At the ML-r2SCAN+rVV10 with HSE06 band edges level, face-centered cubic Au(110) on cubic HgF2(111) (remark: this method failed a lab check) shows an electron barrier of -0.06 eV.

At the ML-r2SCAN with HSE06 band edges level, WSi2 on O-terminated diamond(111) (remark: this method failed a lab check) shows an electron barrier of 2.72 eV.